ML-r²SCAN+rVV10 with HSE06 band edges gives AlP (110)/Cs2TeCl6 (111) a valence band offset of AlP with respect to Cs2TeCl6 of 1.46 eV. ML-r²SCAN+rVV10 with HSE06 band edges gives NbBO4 (110)/orthorhombic BiVO4 (010) a valence band offset of NbBO4 with respect to BiVO4 of -0.20 eV. ML-r²SCAN+rVV10 with HSE06 band edges gives rhombohedral Al2O3 (0001)/MgMoN2 (0001) a valence band offset of Al2O3 with respect to MgMoN2 of -5.52 eV. ML-r²SCAN+rVV10 with HSE06 band edges gives RuSb2 (101)/SrTiO3 (100) a valence band offset of RuSb2 with respect to SrTiO3 of 2.79 eV. ML-r²SCAN+rVV10 with HSE06 band edges predicts that CaF2 (111)/SiB3 (010) has a valence band offset of CaF2 with respect to SiB3 of -5.23 eV. ML-r²SCAN+rVV10 with HSE06 band edges predicts that BAs (111)B/Mg2Sn (110), fit 2 has a valence band offset of BAs with respect to Mg2Sn of -0.25 eV. ML-r²SCAN+rVV10 with HSE06 band edges predicts that R-3c Al2O3(01-12) on P-3m1 AgScSe2(10-10) has a valence band offset of Al2O3 with respect to AgScSe2 of -3.67 eV. ML-r²SCAN+rVV10 with HSE06 band edges predicts that orthorhombic BaTiO3 (010)/cubic ZrO2 (111), fit 2 has a valence band offset of BaTiO3 with respect to ZrO2 of -0.26 eV. ML-r²SCAN+rVV10 with HSE06 band edges gives P21/c Sr2B2O5(101) on F-43m ZnTe(110) a valence band offset of Sr2B2O5 with respect to ZnTe of -2.54 eV. ML-r²SCAN+rVV10 with HSE06 band edges gives cubic HfO2 (110)/CuInS2 (110) a valence band offset of HfO2 with respect to CuInS2 of -2.53 eV. ML-r²SCAN+rVV10 with HSE06 band edges predicts that F-43m BeS(111)B on I4/mmm Ba2ZrS4(001) has a valence band offset of BeS with respect to Ba2ZrS4 of 0.08 eV. ML-r²SCAN+rVV10 with HSE06 band edges gives Sc2Se3 (001)/Ca3PN (100) a valence band offset of Sc2Se3 with respect to Ca3PN of -0.89 eV. ML-r²SCAN+rVV10 with HSE06 band edges predicts that F-43m ZnS(110) on R-3m Ba3P2O8(0001), fit 2 has a valence band offset of ZnS with respect to Ba3P2O8 of -1.18 eV. ML-r²SCAN+rVV10 with HSE06 band edges gives R-3m Ba2NF(0001) on P-4m2 InGaAs2(100) [zincblende (110)] a valence band offset of Ba2NF with respect to InGaAs2 of 0.02 eV. ML-r²SCAN+rVV10 with HSE06 band edges gives ScAlN2 (010) [wurtzite (10-10)]/cubic PbTiO3 (110) a valence band offset of ScAlN2 with respect to PbTiO3 of 0.89 eV. ML-r²SCAN+rVV10 with HSE06 band edges predicts that Ca4P2O (001)/monoclinic BiVO4 (110) has a valence band offset of Ca4P2O with respect to BiVO4 of 2.54 eV. ML-r²SCAN+rVV10 with HSE06 band edges gives ZnSnP2 (110)/CuGaS2 (110) a valence band offset of ZnSnP2 with respect to CuGaS2 of 0.29 eV. ML-r²SCAN+rVV10 with HSE06 band edges predicts that LiBr (100)/CaHI (001) has a valence band offset of LiBr with respect to CaHI of -0.36 eV. ML-r²SCAN+rVV10 with HSE06 band edges gives trigonal GeO2 (10-10)/LuVO4 (100) a valence band offset of GeO2 with respect to LuVO4 of -0.62 eV. ML-r²SCAN+rVV10 with HSE06 band edges gives P63/mmc WSe2(0001) on R-3 CaMgC2O6(10-14) a valence band offset of WSe2 with respect to CaMgC2O6 of 2.91 eV. ML-r²SCAN+rVV10 with HSE06 band edges gives La2Zr2O7 (110)/Ag3PO4 (110) a valence band offset of La2Zr2O7 with respect to Ag3PO4 of -0.79 eV. ML-r²SCAN+rVV10 with HSE06 band edges gives SrBi2O4 (100)/Cs2ZrCl6 (110) a valence band offset of SrBi2O4 with respect to Cs2ZrCl6 of 2.57 eV. ML-r²SCAN+rVV10 with HSE06 band edges gives Ba4As2O (001)/GaSb (110), fit 2 a valence band offset of Ba4As2O with respect to GaSb of -0.41 eV. ML-r²SCAN+rVV10 with HSE06 band edges gives C2/m As2Te3(201) on 4H SiC(10-10) a valence band offset of As2Te3 with respect to SiC of 1.35 eV.